The numbers that follow are not calculations or measurements: all are machine-learned estimates of what the specified method would give. Some random noise has been added.

The short answer is that the ML-estimated HSE06 complex binding energy (sum of the two neutral formation energies minus that of the neutral pair) for the Nb interstitial next to an extra Nb atom between lattice sites in Si3N4 is 1.89 eV.
As for a complex of a single Hf atom replacing Sc and Br substituting for O at nearest-neighbour separation in Sc2O3, the binding energy (neutral pair relative to its separate neutral parts, positive if bound) with ML-estimated HSE06 comes out at 0.5 eV.
Within ML-estimated HSE06, the binding energy (cost of moving the two defects far apart, all species neutral) for a pair of adjacent defects in wurtzite GaN comprising an extra Sc atom between lattice sites and one Cu atom in an interstitial position comes to 1.18 eV.
ML-estimated HSE06 | a complex of the Mo interstitial and one Sr atom in place of a host Ca atom at nearest-neighbour separation in CaF2 (remark: all defects neutral) | defect-defect binding energy | 1.0 eV
According to ML-estimated HSE06, the pair binding energy (neutral charge states, negative if unbound) for a pair of adjacent defects in polar orthorhombic HfO2 comprising a single F atom replacing O and an interstitial Pd atom equals 0.7 eV.
When monolayer MoTe2 with the Ge-on-Te substitution sitting right next to the Si_Mo substitutional defect is treated with ML-estimated HSE06, the neutral binding energy (referenced to the two isolated neutral defects, positive if pairing is favoured) is 1.1 eV.
The ML-estimated HSE06 prediction for the neutral-pair binding energy (positive when the pair is more stable than its separate neutral parts) of interstitial vanadium directly beside the Fe_i defect in wurtzite GaN is 2.4 eV.
Method: ML-estimated HSE06; property: binding energy (energy released when two neutral defects form a neutral pair); structure: Au occupying one Zn site immediately neighbouring a vacancy left by a missing Zn atom in zinc-blende ZnS; value: about 0.1 eV.
For reference, the ML-estimated HSE06 binding energy for the nearest-neighbour configuration of Hf on the Si sublattice and one N atom in place of a host C atom in SiC (F-43m) (remark: all defects neutral) is about 1.2 eV.
ML-estimated HSE06 puts the neutral complex binding energy for a pair of adjacent defects in Al2O3 (C2/m) comprising a vacant O site and a single Te atom replacing O at about 0.1 eV.
Our ML-estimated HSE06 estimate of the neutral-pair binding energy for the Au interstitial immediately neighbouring the C interstitial in quartz-type GeO2 is 1.24 eV.
The ML-estimated HSE06 value of the neutral-pair binding energy (positive when the pair is more stable than its separate neutral parts) for a defect pair in β-Si3N4 with Nb at an interstitial site next to a single Ge atom replacing Si is about 1.1 eV.
Question: For the 1NN complex of S at an interstitial site with one Si atom in place of a host O atom in rutile GeO2, what is the binding energy (drop in energy from two distant neutral defects to one neutral pair) in ML-estimated HSE06? Answer: 4.8 eV.
The ML-estimated HSE06 functional places the defect-pair binding energy (all species neutral, positive for attraction) for Al2O3 (C2/m) with Zn occupying one Al site sitting right next to the As_O substitutional defect at 2.26 eV.
The ML-estimated HSE06 result for the neutral complex binding energy of SrTiO3 with one Sn atom in place of a host Ti atom sitting right next to the Cr_i defect is about 0.5 eV.
The ML-estimated HSE06 data give the pair binding energy (energy of the isolated neutral defects minus that of the neutral pair) for As at a site normally held by Mo adjacent to the Fe interstitial in bulk 2H-MoS2 as about 2.26 eV.
